## tetragonal Mn$_{52}$Sn$_3$Ir$_9$ in I$\bar{4}$2d
ML-r²SCAN results
compression modulus: 99 GPa

## tetragonal TiV$_2$Si in P4$_2$/mmc
ML-PBEsol results
compression modulus: 182 GPa

## tetragonal BaPd$_3$Si in P4/nmm
ML-r²SCAN results
compression modulus: 90 GPa

## Pb2SiSe4 in P21/c
ML-r²SCAN results
compression modulus: 19.5 GPa

## BaSrBiTaO6 in Pc
ML-r²SCAN results
compression modulus: 117 GPa

## triclinic Si$_{14}$H$_{22}$O$_8$P$_2$Se$_2$ in P$\bar{1}$
ML-r2SCAN+rVV10 results
compression modulus: 10.1 GPa

## Mn(C3H6O)2(WCN)2 in P-1
ML-r2SCAN+rVV10 results
compression modulus: 19.4 GPa

## hexagonal TlGdSe$_2$ in P6$_3$/mmc
ML-r²SCAN results
compression modulus: 41.3 GPa